# ML estimates (not simulated directly)

With ML-DFT-r2SCAN, we obtain for TePd2 in I4/mmm a cohesive energy with SOC of 3.63 eV per atom.

Calculations on copper zinc fluoride (Cu₂ZnF₆) in C2/c with ML-DFT-r2SCAN yield a cohesive energy with SOC of 3.61 eV per atom.

With ML-DFT-r2SCAN, we obtain for ZrMn₆Sn₆ intermetallic in P6/mmm a cohesive energy with SOC of 3.44 eV per atom.

With ML-DFT-r2SCAN, we obtain for tantalum oxide (Ta₂O₅) in Pbam a cohesive energy with SOC of 7.22 eV per atom.

With ML-r2SCAN+rVV10, we obtain for SrY5Te8 in Fm-3m a cohesive energy with SOC of 4.60 eV per atom.

With ML-DFT-r2SCAN, we obtain for barium palladium platinum selenide (Ba₂PdPt₆Se) in R-3m a cohesive energy with SOC of 4.75 eV per atom.

Calculations on DyNiRh intermetallic in R-3 with ML-DFT-r2SCAN yield a cohesive energy with SOC of 5.23 eV per atom.

Calculations on CrTaTe4 in P-3m1 with ML-r2SCAN+rVV10 yield a cohesive energy with SOC of 3.83 eV per atom.

With ML-DFT-r2SCAN, we obtain for yttrium bismuth oxide (Y₂BiO₂) in I4/mmm a cohesive energy with SOC of 6.00 eV per atom.

Calculations on barium palladium platinum silicide (BaPdPt₂Si₂) in P-3m1 with ML-DFT-r2SCAN yield a cohesive energy with SOC of 5.14 eV per atom.

With ML-r2SCAN+rVV10, we obtain for Pb₂LiRb₁₀Cs₃Br₁₂F₆ in P1 a cohesive energy with SOC of 3.27 eV per atom.

Calculations on nickel tungsten selenide (Ni₂WSe₆) in C2/m with ML-r2SCAN+rVV10 yield a cohesive energy with SOC of 4.05 eV per atom.

Calculations on calcium nickel bismuth silicide (Ca₂Ni₄Bi₃Si) in P-4m2 with ML-DFT-r2SCAN yield a cohesive energy with SOC of 3.52 eV per atom.

With ML-DFT-r2SCAN, we obtain for TaNb₄Pt intermetallic in P2₁/m a cohesive energy with SOC of 6.63 eV per atom.

With ML-DFT-r2SCAN, we obtain for CoRuIr intermetallic in Cmcm a cohesive energy with SOC of 5.65 eV per atom.

With ML-DFT-r2SCAN, we obtain for calcium indium antimonide (Ca₄InSb) in P4/mmm a cohesive energy with SOC of 2.92 eV per atom.